Approximate values: calculated results with some random noise added.

According to approximate HSE06, the binding energy (positive if they attract) (between neutral defects) for a H interstitial defect adjacent to an O self-interstitial in hafnium oxide (HfO$_2$) (Pca2$_1$, #29) equals 2.93 eV.
When Li on Al's site next to Y on Al's site in wurtzite AlN (P63mc) is treated with approximate HSE06, the transition level above valence band (-1/-2) is 1.74 eV.
Property: binding energy (positive if they attract) (Mg_Zn(0) + Zn_i(+2) → Mg_Zn–Zn_i(+2)); system: Mg substituting for Zn adjacent to a Zn self-interstitial in wurtzite zinc oxide (remark: Mg_Zn–Zn_i(+2) has rearranged away from the named sites); approximate HSE06 value: -0.31 eV.
Turning to Cd substituting for Ga adjacent to P substituting for N in wurtzite gallium nitride (remark: Cd_Ga–P_N can rearrange into a lower defect), the approximate HSE06 metastable transition level below conduction band (+2/+1) amounts to about 3.5 eV.
Note that the approximate r²SCAN+rVV10 with HSE06 band edges electron barrier for a film of L12 ScRh$_3$(110) on cubic Dy$_2$O$_3$(110) (remark: this method failed a lab check: a barrier's change between two metals on one substrate; 4f levels left out) is about 1.27 eV.
Approximate HSE06 predicts the transition level above valence band (+1/0) for Cl on O's site next to Cl on O's site in Cu2O (Pn-3m) to be about 0.9 eV.
